Machine-learning estimates, not calculations

[surrogate HSE06] SiC in P63mc, Bi_C bound to a nearest-neighbour C vacancy in charge state -2, 4H: long-range migration barrier = 4.58 eV